Surrogate-model predictions

monoclinic ZrO2 (P21/c), La on Zr's site next to Zn on Zr's site; ML-predicted DFT-HSE06; binding energy (> 0 is attractive) for Fermi energy at the conduction band edge 0.01 eV
β-Ga2O3 (C2/m), Na on Ga's site next to interstitial H; ML-estimated DFT-HSE06; binding energy (> 0 is attractive) for Fermi energy at the conduction band edge 1.4 eV
monoclinic HfO2 (P21/c, No. 14), B-O pair (B_Hf–O_i); ML-DFT-HSE06; binding energy (> 0 is attractive) for Fermi level at the host's own trapped hole's level 0.8 eV
4H-SiC, P-K pair (P_C–K_i); ML-predicted DFT-HSE06 (remark: shallow levels aren't counted); (+2/0) level relative to the valence band maximum 2.97 eV
2H-WS2 (P63/mmc), Se on S's site next to a vacancy of W; ML-estimated DFT-HSE06; binding energy (> 0 is attractive) for Fermi energy at the conduction band edge 0.16 eV
ordered Hf0.5Zr0.5O2 (Pc, No. 7), Ge-Mg pair (Ge_Zr–Mg_Hf), ordered alloy structure; ML-DFT-HSE06 (remark: shallow levels aren't counted); (0/-2) level relative to the valence band maximum 1.3 eV
theta-Al2O3 (C2/m), Fe on Al's site next to Te on O's site; ML-predicted DFT-HSE06 (remark: shallow levels aren't counted); (+5/+4) level relative to the valence band maximum 0 eV
diamond cubic Si, Li-Pt pair (Li_Si–Pt_Si); estimated DFT-HSE06; binding energy (> 0 is attractive) for neutral defects 1.78 eV
α-GaN, F-Hf pair (F_N–Hf_Ga); surrogate DFT-HSE06; binding energy (> 0 is attractive) for (F_N-Hf_Ga) (q = +1) formed from F_N (q = 0) + Hf_Ga (q = +1) 0.52 eV
hafnon (HfSiO4), Na-Cl pair (Na_Hf–Cl_i); surrogate DFT-HSE06 (remark: shallow levels aren't counted); (-2/-3) level relative to the valence band maximum 4.77 eV
zinc-blende GaSb (F-43m), Ge on Ga's site next to W on Ga's site; ML-predicted DFT-HSE06; binding energy (> 0 is attractive) for (Ge_Ga-W_Ga) (q = 0) formed from Ge_Ga (q = +1) + W_Ga (q = -1) 0.25 eV
C (Fd-3m), P on C's site next to interstitial Cu; ML-DFT-HSE06; binding energy (> 0 is attractive) for Fermi energy at the valence band edge -1.3 eV
wurtzite AlN, Ba-Si pair (Ba_Al–Si_Al); estimated DFT-HSE06; binding energy (> 0 is attractive) for (Ba_Al-Si_Al) (q = +1) formed from Ba_Al (q = 0) + Si_Al (q = +1) 0.51 eV
low quartz (SiO2), Na-Na pair (Na_i–Na_i); ML-estimated DFT-HSE06 (remark: shallow levels aren't counted); (+2/0) level relative to the valence band maximum 5.13 eV
hexagonal La2O3 (P-3m1), Zr on La's site next to interstitial N; ML-DFT-HSE06; binding energy (> 0 is attractive) for neutral defects 2.89 eV
Si3N4 (P63/m), Mn migration by the interstitial mechanism, β-phase, charge +1; ML-DFT-HSE06; migration barrier 0.2 eV
zinc-blende InP (F-43m), vacancy of P next to interstitial F; surrogate DFT-HSE06; binding energy (> 0 is attractive) for neutral defects 2.34 eV